orthorhombic TaTiGaO6 [Pna2_1] was studied in ML-HSE06, where its estimated band gap equals 4.58 eV.
Within ML-r2SCAN+rVV10, trigonal Bi3PtGe2Pa3O18 [P312] is found to have a ΔE_f of -2.34 eV per atom.
CrOI in bilayer form was studied in ML-r2SCAN+rVV10 (remark: this method failed a lab check), where its work of separation equals 0.265 J/m².
Within ML-RPBE, hexagonal Ga3TbTi5(10-10) [P6_3/mcm] is found to have a chlorine adsorption energy calculated with the RPBE functional of -2.80 eV.
a film of HfGa3 on ZnO (0001) was studied in ML-r²SCAN, where its interfacial energy σ equals -2.27 J/m².
Within ML-r2SCAN+rVV10, a-SnO2-ZrO2-In2O3 (40.9 mol% ZrO2 and 17 mol% In2O3, balance SnO2) (remark: a learned potential made the glass) is found to have a Young's modulus of 124 GPa.
Within ML-r2SCAN+rVV10, a-Bi2O3-P2O5-GeO2 (32.8 mol% P2O5 and 27.6 mol% GeO2, balance Bi2O3) (remark: a learned potential made the glass) is found to have a Young's modulus of 50.4 GPa.
Within ML-r2SCAN+rVV10, amorphous Co84B16 oxide (remark: a learned potential made the glass) is found to have a mass density of 5.03 g cm⁻³.